Surrogate-model predictions for materials that may not exist (not calculations)

We ran ML-r2SCAN with spin–orbit coupling on FeO₅Pb₂ in P2₁/c, #14 and found that its coefficient α of the SOC-induced valence-band spin splitting is 0.000 eV Å. We ran ML-r2SCAN with spin–orbit coupling on BaCuAlSe3 in P21/m and found that its coefficient α of the SOC-induced valence-band spin splitting is 0.000 eV Å. When O₈P₂SrTi in C2/m, #12 is calculated with ML-r2SCAN with spin–orbit coupling, the coefficient α of the SOC-induced valence-band spin splitting is 0.000 eV Å. We ran ML-r2SCAN with spin–orbit coupling on FrLaO₈Se₂ in P3̄, #147 and found that its coefficient α of the SOC-induced valence-band spin splitting is 0.000 eV Å. We ran ML-r2SCAN with spin–orbit coupling on Ag₂Cl₇Mg₂Rb in P4̄m2, #115 and found that its coefficient α of the SOC-induced valence-band spin splitting is 0.068 eV Å. We ran ML-r2SCAN with spin–orbit coupling on In₅LiS₄Se₄ in P4̄2m, #111 and found that its coefficient α of the SOC-induced valence-band spin splitting is 0.082 eV Å. When Cd₃Cl₈Li₂ in C2/m, #12 is calculated with ML-r2SCAN with spin–orbit coupling, the coefficient α of the SOC-induced valence-band spin splitting is 0.000 eV Å. We ran ML-r2SCAN with spin–orbit coupling on BiCl in C2/m, #12 and found that its coefficient α of the SOC-induced valence-band spin splitting is 0.000 eV Å. We ran ML-r2SCAN with spin–orbit coupling on Mo₃Na₄O₁₄U in P1̄, #2 and found that its coefficient α of the SOC-induced valence-band spin splitting is 0.000 eV Å. We ran ML-r2SCAN with spin–orbit coupling on GeO₃Tl₂ in P4̄3m, #215 and found that its coefficient α of the SOC-induced valence-band spin splitting is 0.072 eV Å. We ran ML-r2SCAN with spin–orbit coupling on Cl₁₄Pb₃Rb₂SrTa in R3̄m, #166 and found that its coefficient α of the SOC-induced valence-band spin splitting is 0.000 eV Å. When SSb₂Te₂ in R3̄m, #166 is calculated with ML-r2SCAN with spin–orbit coupling, the coefficient α of the SOC-induced valence-band spin splitting is 0.000 eV Å. When AgF₆IrSr in P3̄1c, #163 is calculated with ML-r2SCAN with spin–orbit coupling, the coefficient α of the SOC-induced valence-band spin splitting is 0.000 eV Å. When C₁₃H₁₂ClSb₃O₃Se in P1̄, #2 is calculated with ML-r2SCAN with spin–orbit coupling, the coefficient α of the SOC-induced valence-band spin splitting is 0.000 eV Å. When C10H9Cl3O3 in P-1 is calculated with ML-r2SCAN with spin–orbit coupling, the coefficient α of the SOC-induced valence-band spin splitting is 0.000 eV Å. When I₅In₂K₃ in C2/m, #12 is calculated with ML-r2SCAN with spin–orbit coupling, the coefficient α of the SOC-induced valence-band spin splitting is 0.000 eV Å.